Crystal & Space group & Theory & Remark & Result \\
\hline
Cs3KMg2Si8Sn4 & Pmm2 & ML-r²SCAN & - & predicted bandgap energy 0.60 eV \\
CsErHgTe$_{3}$ & No. 63 & ML-HSE06 & 4f levels left out & predicted bandgap energy 1.69 eV \\
56.2In$_{2}$O$_{3}$-35.9SnO$_{2}$-7.8ZrO$_{2}$ glass (mol%) & - & ML-r²SCAN+rVV10 & a learned potential made the glass & volumetric mass density 6.74 g/cm3 \\
YSe2O4 & C2/m & ML-r²SCAN+U & - & Drude plasma energy ħΩ_p 2.41 eV \\
Ge$_{7}$Te$_{82}$Se$_{11}$ glass & - & ML-r²SCAN with HSE06's shift & a learned potential made the glass; this method failed a lab check & predicted E$_{Tauc}$ 0.57 eV \\
Sc3HfSi8 & Pmm2 & ML-r²SCAN, quasi-harmonic to first order & - & α$_{V}$/3 at room temperature (r2SCAN) 10.4 ppm/K \\
TaPt$_{9}$Ga$_{2}$ & No. 123 & ML-r²SCAN & - & Drude plasma energy ħΩ_p 2.71 eV \\
Cu$_{5}$PdS & No. 123 & ML-r²SCAN & - & bulk resistivity at room temperature 15.2 micro-ohm cm \\